Rough figures, taken from calculations and perturbed at random.

The approximate r2SCAN meta-GGA data give the Eb(sol–vac) (attraction positive) for Cu migration by the vacancy mechanism in Rh (Fm-3m, fcc, on Rh's site, paired with a vacancy of Rh) as about -0.01 eV.
For reference, the approximate r2SCAN meta-GGA association energy (isolated defects minus complex) for V_N (q = +1) + H_i (q = +1) → (V_N-H_i) (q = +2) for the V_N–H_i center in AlN (remark: the atom fills the vacancy) is about 1.5 eV.
The approximate r2SCAN meta-GGA substitutional impurity energy in the bulk of the germanium, referenced to the principal interfacial site for Cu as an interstitial at the interface of Ge on Si(111) (1.95×10¹⁴ per cm²) (remark: another sort of site lies lower) is -0.6 eV.
Question: For interfacial Si occupying Al or Ga lattice sites in the Al0.25Ga0.75N/GaN(0001) heterostructure (impurity sheet density 2.85×10¹⁴ cm⁻²), what is the partition energy in Al0.25Ga0.75N relative to GaN in approximate r2SCAN meta-GGA? Answer: 0.06 eV.
Estimated relative energy of the most stable configuration found at 4.36 Å separation (q = +3, closest pair set to zero) for the O_C–P_C center in 4H-SiC (approximate r2SCAN meta-GGA): about -0.2 eV.
With the approximate HSE06 hybrid DFT functional, the metastable (+3/+4) charge transition level below the CBM for the C_O–Hf_Ga center in beta-Ga2O3 (remark: the host may rearrange around C_O–Hf_Ga(+3)) works out to about 2.4 eV.
Based on approximate r2SCAN meta-GGA, the ΔE_seg (Si0.5Ge0.5 bulk → interface) for substitutional Al on Ge or Si sites at the Si0.5Ge0.5/Ge(001) interface (impurity sheet density 0.78×10¹⁴ cm⁻²) (remark: the alloy is an ordered stand-in) is estimated at about -0.23 eV.
When WSeS on PtTeSe (remark: this method failed a lab check: barrier for holes) is treated with approximate r²SCAN+rVV10 with HSE06 band edges, the valence band step from the top layer to the bottom layer is about 0.1 eV.
Evaluating the valence band step from the second layer to the first layer for GaN/Al0.8125In0.1875N, strained to In0.1875Al0.8125N (0001) (remark: this method failed a lab check: barrier for holes) with approximate HSE06 + SOC gives about 0.19 eV.
If approximate HSE06 hybrid DFT is used for the Mg_Cu–V_O center in Cu2O (Pn-3m) (remark: Mg_Cu–v_O(0) has rearranged away from the named sites), the resulting association energy (isolated defects minus complex) for neutral defects is about 0.1 eV.
This section concerns Cu2ZnGeS4 (110)/cubic CdS (110), whose valence band step from the substrate to the film in approximate r²SCAN+rVV10 with HSE06 band edges is 0.4 eV.
The approximate HSE06 + SOC electron injection barrier shift for Si0.5Ge0.5 contacted by amorphous Ti0.50(Si,Ge)0.50 (sample 9) with As in place of Ge at site 3 of plane 5 (neighboring atoms: 3 Ge, 1 Si) is -0.98 eV.
At the approximate HSE06 + SOC level, the valence band step from the second layer to the first layer for Al0.1875In0.8125As/InP0.8125As0.1875, strained to InP (001) is about 0.5 eV.
In this work, the Wad (unrelaxed) for the VSe2/PtSe2 monolayer contact at the approximate r²SCAN+rVV10 level is 0.4 J m-2.
As for the B-doped a-Ti0.33Si0.67/Si contact (sample 3, dopant on Si site 2 in plane 3, with 4 Si neighbors), the segregation energy ΔE_seg vs. bulk with approximate HSE06 + SOC (Ansatz) comes out at -0.83 eV.
The association energy (isolated defects minus complex) for Mg_Hf (q = -2) + Sr_Hf (q = -2) → (Mg_Hf-Sr_Hf) (q = -4) obtained with approximate PBE0 for the Mg_Hf–Sr_Hf center in ordered Hf0.5Zr0.5O2 (Pc, chemically ordered alloy) is about -0.3 eV.
